{"formula": "PdBi2 on AlAs(001)", "xc": "ML-r²SCAN with HSE06 band edges", "remark": "this method failed a lab check", "electron barrier [eV]": 0.98}
{"formula": "TaRh3 deposited on O-terminated diamond(001)", "xc": "ML-r²SCAN with HSE06 band edges", "remark": "this method failed a lab check", "electron barrier [eV]": 3.25}
{"formula": "LuSi on AlGaN2(0001)", "xc": "ML-r²SCAN with HSE06 band edges", "remark": "this method failed a lab check", "electron barrier [eV]": 0.95}
{"formula": "TiAl deposited on 3C-SiC(001)", "xc": "ML-r²SCAN with HSE06 band edges", "remark": "this method failed a lab check", "electron barrier [eV]": 0.26}